{"compound": "La12Ti6Sn", "space_group": "Im-3", "method": "ML-DFT (r2SCAN)", "estimated Eg [eV]": 0.00}
{"compound": "ZnGeN2", "space_group": "Pna21", "system": "Cr on Zn's site", "method": "ML-hybrid DFT (HSE06)", "remark": "further charges may be stable", "(1+/0) level relative to the valence band maximum [eV]": 2.19}
{"compound": "amorphous Si17Ta10Nb73", "method": "ML-r2SCAN with HSE06's shift", "remark": "a learned potential made the glass; this method failed a lab check", "estimated Tauc band gap [eV]": 2.90}
{"compound": "(1 1 0)-oriented Au7Pt surface", "space_group": "Pmmm", "method": "ML-DFT (r2SCAN)", "electron work function [eV]": 5.19}
{"compound": "Nb2PdGe", "space_group": "Immm", "method": "ML-DFT (r2SCAN)", "shear modulus of elasticity [GPa]": 58}
{"compound": "amorphous Ge19Te56Se25", "method": "ML-r2SCAN+D3", "remark": "a learned potential made the glass", "estimated band gap excluding tail states [eV]": 1.12}
{"compound": "YBiSc2S6", "space_group": "R3", "system": "Sc monovacancy", "method": "ML-r2SCAN+rVV10 with HSE06 band edges", "remark": "further charges may be stable", "(0/1-) level relative to the valence band maximum [eV]": 0.52}
{"compound": "Ni2Ge(100) on a LiTaO3(11-20) substrate", "method": "ML-r2SCAN+rVV10 with HSE06 band edges", "remark": "this method failed a lab check", "electron barrier height [eV]": 1.25}
{"compound": "Si24Se47S", "space_group": "P1", "method": "ML-r2SCAN, without spin-orbit coupling, over all directions", "effective mass of electrons [m_e]": 1.16}
{"compound": "amorphous Si57C43 (mass density 2.176 g cm⁻³)", "method": "ML-r2SCAN+rVV10", "remark": "a learned potential made the glass", "formation energy [eV atom⁻¹]": 0.37}
{"compound": "PrZnSbO", "space_group": "P4/nmm", "method": "ML-r2SCAN0", "remark": "without LO-TO splitting", "highest-frequency Γ mode without LO–TO splitting [cm⁻¹]": 442}
{"compound": "Cu2TiIn", "space_group": "P63/mmc", "method": "ML-DFT (r2SCAN)", "K0 [GPa]": 128}
{"compound": "SrNiO3", "space_group": "P21/c", "system": "(010) surface", "method": "ML-DFT (r2SCAN)", "γ_surf [J m⁻²]": 0.95}
{"compound": "PbHfxTi1−xO3 (x = 0.25)/BiGaO3 heterostructure, coherently strained to (001)-oriented KTaO3", "method": "an ML model of a dielectric-dependent hybrid + spin-orbit coupling", "remark": "this method failed a lab check", "valence band offset ΔEv (positive if lower in BiGaO3) [eV]": 0.06}
{"compound": "Mo", "space_group": "Im-3m", "system": "dilute V solute", "method": "ML-DFT (r2SCAN)", "solution energy referenced to the solute's elemental chemical potential [eV]": -0.51}
{"compound": "Ag (metallic silver)", "space_group": "P63/mmc", "system": "dilute Zn impurity", "method": "ML-DFT (r2SCAN)", "solution energy referenced to the solute's elemental chemical potential [eV]": -0.05}
{"compound": "C8H16N2O2S2", "space_group": "P21/c", "method": "ML-r2SCAN+rVV10", "mh* [m_e]": 6.9}
{"compound": "Ca3SrGe5O14", "space_group": "P321", "method": "ML-DFT (r2SCAN)", "estimated Eg [eV]": 4.01}
{"compound": "(0 1 0)-oriented Sr3Li3Sb2N5 surface", "space_group": "Cm", "method": "ML-DFT (r2SCAN)", "γ_surf [J m⁻²]": 0.77}
{"compound": "Cd(0001) on RuO2(101) (rutile structure)", "method": "ML-r2SCAN+rVV10", "remark": "this method failed a lab check", "separation work [J m⁻²]": 1.25}
{"compound": "HfRh3Al2", "space_group": "P4/mmm", "system": "(111) surface", "method": "an ML model of the study of adsorption in HSE06+D4 (starting from r2SCAN's structures)", "adsorption energy E_ads of NH3 calculated using HSE06 with the D4 dispersion correction [eV]": -1.43}
{"compound": "Rb2BaP4O12", "space_group": "I-4", "method": "ML-DFT (r2SCAN)", "effective mass of electrons [m_e]": 0.52}
{"compound": "Li2YIn2SbSe5", "space_group": "P-1", "method": "an ML model of an optimally tuned hybrid with spin-orbit coupling", "estimated Eg [eV]": 1.18}
{"compound": "(0 1 2)-oriented GaAl2 surface", "space_group": "Pnma", "method": "ML-DFT (r2SCAN)", "electron work function [eV]": 4.13}